To the reader: each result here is what a machine-learned model estimates the named functional would give, not a calculation or measurement. Some random noise has been added.

We consider PtCoO2(01-12) covered first with 7.2e14 atoms/cm² of F and then with Ir(111) (remark: not checked against measurements), for which the surrogate DFT-r2SCAN relaxed separation work (lower of the values for leaving the impurity on the film or on the substrate) is 0.0 J/m².
In the case of Hf(0001) deposited over Cl at a coverage of 3/4 ML on baddeleyite-type HfO2(111) (remark: not checked against measurements), the work of separation (relaxed separated slabs minus the joined interface, per unit area, with the impurity on its preferred side) from surrogate DFT-r2SCAN is 0.2 J/m².
The work of separation (relaxed, with the impurity staying on whichever surface gives the lower energy) that surrogate r2SCAN+rVV10 assigns to YF3(010) coated with Pt(111), with S at an areal density of 3.6 nm^-2 at the boundary (remark: this method failed a lab check: a work of adhesion's change between two substrates) is about 0.4 J/m².
The relaxed interfacial work of separation obtained with surrogate r2SCAN+rVV10 for Al-terminated Ti2AlC(0001) coated with Co(0001), with a sheet density of 5.5e14 Mn atoms per cm² at the boundary (remark: this method has passed no lab check, and failed one on pairs that react) is 3.97 J/m².
Estimated work of adhesion (energy per area to part the interface into relaxed surfaces, leaving the impurity where the energy is lower) for NaF(001) coated with W(110), with 3.6 atoms/nm² of Cl at the boundary (remark: this method failed a lab check: a work of adhesion's change between two substrates) (surrogate r2SCAN+rVV10): about 0.37 J/m².
Surrogate r2SCAN+rVV10 | Al3Sc(111)/NbB(010) with 3.2e14 atoms/cm² of O between film and substrate (remark: this method has passed no lab check, and failed one on pairs that react) | relaxed separation work (lower of the values for leaving the impurity on the film or on the substrate) | 3.2 J/m²
Within the surrogate r2SCAN+rVV10 approximation, the work of separation (relaxed separated slabs minus the joined interface, per unit area, with the impurity on its preferred side) for a film of Pd(111) on PtCoO2(01-12) with F at 3/4 monolayer coverage at the interface (remark: this method has passed no lab check, and failed one on pairs that react) takes the value 2.5 J/m².
Question: For a film of Sr(111) on Al-terminated Ti2AlC(0001) with a sheet density of 6.7e14 H atoms per cm² at the interface (remark: this method has passed no lab check, and failed one on pairs that react), what is the film-substrate work of separation (including relaxation, with the impurity remaining on the surface where it is more stable) in surrogate r2SCAN+rVV10? Answer: 1.2 J/m².
If you need the relaxed work of separation (cost per unit area of detaching the film, with the impurity on the more favourable face) for the Ru(0001)/tungsten carbide-type TaN(10-10) interface after the addition of an amount of Ti equivalent to 0.27 ML (remark: not checked against measurements), surrogate DFT-r2SCAN gives 2.49 J/m².
Within surrogate r2SCAN+rVV10, the relaxed work of separation for polar orthorhombic hafnia-type HfO2(210) covered first with 2/3 ML of F and then with Ag(001) (remark: this method failed a lab check: a work of adhesion's change between two substrates) comes to 1.64 J/m².
Surrogate r2SCAN+rVV10 puts the interfacial work of separation for an overlayer of Sn(100) on ReB2(11-20) with 13.4 atoms/nm² of N at the buried interface (remark: this method has passed no lab check, and failed one on pairs that react) at about 1.3 J/m².
According to surrogate r2SCAN+rVV10, the work of separation for the Pd(111)-on-CaO(110) interface carrying C at 13.2 atoms per nm² (remark: this method failed a lab check: a work of adhesion's change between two substrates) equals 1.88 J/m².
The surrogate r2SCAN+rVV10 result for the relaxed film-substrate work of separation of Ir(111)/YTaO4(010) with B at 7.5 atoms per nm² between film and substrate (remark: this method failed a lab check: a work of adhesion's change between two substrates) is 1.80 J/m².
Applied to Pb(001) on NiSi(011) with C at a coverage of 0.88 ML between them (remark: not checked against measurements), surrogate DFT-r2SCAN gives the relaxed work of separation (cost per unit area of detaching the film, with the impurity on the more favourable face) as about 0.4 J/m².
What does surrogate DFT-r2SCAN give for the interfacial work of separation of the interface between Nb(110) and Si-terminated La2SiO5(010) containing 1.3e15 atoms/cm² of P (remark: not checked against measurements)? 0.22 J/m².
With the surrogate DFT-r2SCAN functional, the impurity-modified work of separation for the Ba(110)/Ni2Si(100) interface after the addition of 4.8 atoms of N per square nanometre (remark: not checked against measurements) works out to 1.24 J/m².
